1. tetragonal Ir1 Pd3 Ta4 in #139: ML-r2SCAN meta-GGA imaginary part of the interband dielectric function at 0.5 eV 59
2. orthorhombic Al15 Ga3 Ir2 Mg2 in #44: ML-r2SCAN meta-GGA imaginary part of the interband dielectric function at 0.5 eV 92
3. tetragonal Co1 Hf2 N1 Nb1 in #85: ML-r2SCAN meta-GGA imaginary part of the interband dielectric function at 0.5 eV 53
4. orthorhombic Au2 Mg3 Sc1 in #26: ML-r2SCAN meta-GGA imaginary part of the interband dielectric function at 0.5 eV 101
5. hexagonal Ag2 In3 S6 Se4 in #174: ML-r2SCAN+rVV10 imaginary part of the interband dielectric function at 0.5 eV 3.9
6. orthorhombic Nb2 Pd1 Zn3 in #69: ML-r2SCAN meta-GGA imaginary part of the interband dielectric function at 0.5 eV 59
7. V3NiHgO6 in I4/mcm: ML-r2SCAN+U imaginary part of the interband dielectric function at 0.5 eV 13
8. rhombohedral Al4 La1 Pd1 Rh2 in #166: ML-r2SCAN meta-GGA imaginary part of the interband dielectric function at 0.5 eV 57
9. trigonal In1 Mn1 O6 Sr1 in #149: ML-r2SCAN+U imaginary part of the interband dielectric function at 0.5 eV 11
10. trigonal Ag1 Au6 Bi4 Ca2 Cs6 in #164: ML-r2SCAN+rVV10 imaginary part of the interband dielectric function at 0.5 eV 5
11. orthorhombic Cu1 Mg1 N1 Sc4 in #63: ML-r2SCAN meta-GGA imaginary part of the interband dielectric function at 0.5 eV 44
12. hexagonal Fe4 Sc2 Si4 Y1 in #176: ML-r2SCAN meta-GGA imaginary part of the interband dielectric function at 0.5 eV 45
13. tetragonal Ag3 Al4 Ca2 Ga1 in #113: ML-r2SCAN meta-GGA imaginary part of the interband dielectric function at 0.5 eV 67
14. triclinic Ga4 Pd3 Sn2 in #2: ML-r2SCAN meta-GGA imaginary part of the interband dielectric function at 0.5 eV 91
15. rhombohedral Au1 Cu2 Te4 in #166: ML-r2SCAN meta-GGA imaginary part of the interband dielectric function at 0.5 eV 100
16. hexagonal Ga3 Ge2 La3 Rh1 in #189: ML-r2SCAN meta-GGA imaginary part of the interband dielectric function at 0.5 eV 14
17. Nb4Ni2Ga5 in P2/m: ML-r2SCAN meta-GGA imaginary part of the interband dielectric function at 0.5 eV 64
18. orthorhombic Co5 Hf3 in #65: ML-r2SCAN meta-GGA imaginary part of the interband dielectric function at 0.5 eV 45
19. tetragonal F1 Pt1 Zr4 in #139: ML-r2SCAN meta-GGA imaginary part of the interband dielectric function at 0.5 eV 64
20. CaMg3Si18Ni12Au4 in Cm: ML-r2SCAN meta-GGA imaginary part of the interband dielectric function at 0.5 eV 49
21. tetragonal Pd2 Sb2 Sc1 in #129: ML-r2SCAN meta-GGA imaginary part of the interband dielectric function at 0.5 eV 58
22. orthorhombic Au1 Hf2 Rh5 in #55: ML-r2SCAN meta-GGA imaginary part of the interband dielectric function at 0.5 eV 42
23. Mg4In2RuSi in P-6m2: ML-r2SCAN meta-GGA imaginary part of the interband dielectric function at 0.5 eV 29
24. La5Al12In6Mo3Au3 in P3m1: ML-r2SCAN meta-GGA imaginary part of the interband dielectric function at 0.5 eV 45
25. monoclinic Pt2 Sb1 Sc2 in #15: ML-r2SCAN meta-GGA imaginary part of the interband dielectric function at 0.5 eV 50
26. tetragonal Rh2 Zr3 in #127: ML-r2SCAN meta-GGA imaginary part of the interband dielectric function at 0.5 eV 94
27. tetragonal Ag1 Cu2 Ti2 Zn3 in #115: ML-r2SCAN meta-GGA imaginary part of the interband dielectric function at 0.5 eV 39
28. tetragonal As1 Au1 Ni1 P1 Sr2 in #107: ML-r2SCAN meta-GGA imaginary part of the interband dielectric function at 0.5 eV 13
29. tetragonal Ga15 Pd1 Rh3 Sr8 in #140: ML-r2SCAN meta-GGA imaginary part of the interband dielectric function at 0.5 eV 48
30. orthorhombic Ca4 Cu3 Pd1 in #25: ML-r2SCAN meta-GGA imaginary part of the interband dielectric function at 0.5 eV 47
31. trigonal Co2 Ho3 In3 Ni6 Sc1 in #156: ML-r2SCAN meta-GGA imaginary part of the interband dielectric function at 0.5 eV 79
32. orthorhombic Fe1 Mg6 Pt5 Zn1 in #41: ML-r2SCAN meta-GGA imaginary part of the interband dielectric function at 0.5 eV 90